# Output of a DFT surrogate for known or invented materials

an ML model of a dielectric-dependent hybrid+SOC gives LaAlO3/NaSbO3 on LaAlO3(001) (remark: this method failed a lab check) a conduction band offset of NaSbO3 with respect to LaAlO3 of -2.50 eV.
ML-r2SCAN predicts that La4Y12Bi3SbS12 (Cm) has a heat of formation of -2.01 eV atom⁻¹.
ML-r2SCAN+rVV10 with HSE06 band edges predicts that boron carbide (010) (Cm) covered by lanthanum(0001) (P63/mmc) (remark: this method failed a lab check) has a Schottky barrier to the conduction band of 2.18 eV.
ML-r2SCAN+rVV10 predicts that Hg2In2Se5 (C2) has a heat of formation of -0.48 eV atom⁻¹.
ML-r2SCAN predicts that a (01-1)-oriented Ra4Bi2O9 surface (P-1) has an E_surf of 0.61 J m⁻².
ML-r2SCAN+rVV10 with HSE06 band edges gives Hf(0001) on NaTaO3(120) (orthorhombic perovskite structure) a Schottky barrier to the conduction band of -0.09 eV.
ML-r2SCAN predicts that BaIn2Bi (Cmcm) has an unscreened plasma frequency of 3.81 eV.
ML-r2SCAN gives the (110) surface of Al8Ga3W2Au2 (P2/m) a workfunction of 4.34 eV.
ML-r2SCAN+rVV10 predicts that KCd6ScTe8 (P-3m1) has a predicted band gap of 1.24 eV.
ML-r2SCAN predicts that Mo2N on AlN(0001) has an interfacial energy of 1.78 J m⁻².
ML-r2SCAN gives Ba2YGdO5 (P21/c) a shear modulus G of 43.9 GPa.
ML-DD-RSH-CAM gives a sulfur-for-chlorine substitution in ordered MgBr0.5Cl1.5 (R-3m) (remark: further charges may be stable) a charge-state transition level (+/0) referenced to the VBM of 2.34 eV.